## Zn$_{9}$Mg$_{2}$GeF$_{24}$ (space group C2/m)
ML-r²SCAN results
ε$_{elec}$ from r2SCAN: 2.46

## zirconium disulfide monolayer supported on niobium diselenide
ML-r2SCAN+rVV10 results
unrelaxed work of adhesion: 0.25 J m-2

## In$_{2}$Ti$_{2}$Se$_{3}$S (space group C2)
ML-HSE06 results
predicted E$_{gap}$: 0.28 eV

## warwickite-type MgInO$_{4}$B, (110) face
ML-r²SCAN results
specific surface energy: 1.10 J m-2

## Zn0.5625Cd0.25Mg0.1875Te/In0.875Al0.125As0.875Sb0.125 on GaSb(001)
ML-HSE06 + SOC results
remark: this method failed a lab check
band offset VBM(Zn$_{0.5625}$Cd$_{0.25}$Mg$_{0.1875}$Te) − VBM(In$_{0.875}$Al$_{0.125}$As$_{0.875}$Sb$_{0.125}$): -0.20 eV

## fluorine in copper at 500 K
ML-r²SCAN results
grain boundary segregation free energy: -0.97 eV

## Cmcm SrSn(010) on Pnma CoB(210)
ML-r2SCAN+rVV10 results
remark: this method failed a lab check
work of separation W$_{sep}$: 1.73 J m-2

## film of strontium(111) on scandium diboride (10$\bar{1}$1)
ML-r2SCAN+rVV10 results
remark: this method failed a lab check
work of separation W$_{sep}$: 1.58 J m-2

## GeMoSe$_{5}$ (space group P$\bar{1}$), neutral Ge vacancy, Ge-rich
ML-r2SCAN+rVV10 results
formation energy: 2.07 eV

## a-Si–As–Se (21 at.% Si, 9 at.% As and 70 at.% Se)
ML-r2SCAN+rVV10 results
remark: a learned potential made the glass
density: 3.63 g/cc

## Np2Br6Cl2O (space group Immm)
ML-r2SCAN+rVV10 results
effective mass of holes: 4.1 mₑ

## AlC$_{2}$P (space group Pmc2$_{1}$)
ML-r²SCAN results
ε$_{elec}$ from r2SCAN: 6.70